# Properties predicted by machine learning for known or invented materials (not first-principles results)

Compound	Symmetry	System	Method	Remark	Result
anti-bixbyite magnesium phosphide	-	Si replacing P	ML-HSE06	further charges may be stable	(0/−1) CTL above the VBM 1.00 eV
tetragonal intermetallic Ag3Cu2	I4/mmm, tetragonal	-	ML-r2SCAN+rVV10	-	elastic shear modulus 33.5 GPa
rhombohedral strontium orthotellurate	R-3, rhombohedral	Te antisite on the Sr site, defect formation energy minimized over growth conditions	ML-r2SCAN with HSE06 band edges	further charges may be stable	formation energy with the Fermi level at midgap 1.77 eV
monoclinic lithium terbium osmium oxide (LiTb2OsO6)	P2_1/c, monoclinic	300 K	ML-r2SCAN	-	lattice thermal conductivity without isotope scattering 3.7 W/m·K
monoclinic SnCdCeSr2Ba2	P2/m, monoclinic	-	ML-r2SCAN	-	formation energy -0.34 eV/atom
monoclinic potassium tellurate (001)	P2_1/c, monoclinic	-	ML-r2SCAN+U	-	E_vac − E_VBM 5.38 eV
Ag3Po2	P21/m	(100) surface	ML-r2SCAN	-	γ_surf 0.22 J m-2
rhombohedral ordered Cd0.8Mg0.2Te	R3m, rhombohedral	Sb replacing Te, defect formation energy minimized over growth conditions	ML-r2SCAN+rVV10 with HSE06 band edges	further charges may be stable	formation energy with the Fermi level at midgap 0.71 eV